Surrogate-model predictions

We ran ML-HSE on a pair made of a cobalt interstitial and a titanium-on-tin substitution in rutile tin dioxide (remark: shallow levels aren't counted) and found that its transition level above valence band (+3/+2) is 0.74 eV. When a pair made of an yttrium-on-aluminum substitution and a lanthanum-on-aluminum substitution in aluminum nitride is calculated with ML-predicted HSE (remark: shallow levels aren't counted), the transition level above valence band (+2/+1) is 0.05 eV. We ran surrogate HSE on a pair made of a tungsten-on-aluminum substitution and a sulfur-on-oxygen substitution in theta-alumina (No. 12) (remark: shallow levels aren't counted) and found that its transition level above valence band (+2/+1) is 2.68 eV. When a pair made of a fluorine interstitial and a substitutional magnesium impurity in silicon is calculated with surrogate HSE (remark: shallow levels aren't counted), the transition level above valence band (0/-1) is 0.53 eV. When interstitial Cu next to interstitial F in monoclinic HfO2 (P21/c) is calculated with ML-predicted HSE (remark: shallow levels aren't counted), the transition level above valence band (+2/+1) is 0.99 eV. We ran ML-estimated HSE on Ca on Si's site next to interstitial O in α-quartz SiO2 (P3221) (remark: shallow levels aren't counted) and found that its transition level above valence band (-1/-2) is 4.29 eV. When a pair made of arsenic on the gallium site and an aluminum-on-gallium substitution in gallium arsenide is calculated with ML-estimated HSE (remark: shallow levels aren't counted), the transition level above valence band (+1/0) is 0.8 eV. When B on La's site next to Si on La's site in hexagonal La2O3 (P-3m1) is calculated with estimated HSE (remark: shallow levels aren't counted), the transition level above valence band (-1/-3) is 4.68 eV. We ran ML-predicted HSE on a pair made of a cobalt interstitial and a titanium-on-aluminum substitution in rhombohedral perovskite lanthanum aluminate (remark: shallow levels aren't counted) and found that its transition level above valence band (+3/+2) is 2.26 eV. We ran ML-predicted HSE on a pair made of a potassium interstitial and a phosphorus-on-nitrogen substitution in beta-silicon nitride (remark: shallow levels aren't counted) and found that its transition level above valence band (+1/-1) is 4.43 eV. We ran estimated HSE on interstitial Cr next to interstitial H in zinc-blende SiGe (F-43m) (an ordered alloy) (remark: shallow levels aren't counted) and found that its transition level above valence band (+1/0) is 0.51 eV. When Ge on Si's site next to Sc on C's site in 4H-SiC (P63mc) is calculated with surrogate HSE (remark: shallow levels aren't counted), the transition level above valence band (+1/0) is 1.19 eV.